Q: What does ML-r2SCAN meta-GGA give for the (010) surface of Ca2ZrTiO6 (space group P21/c) (from the bulk band edges)?
A: The ionization energy is 6.82 eV.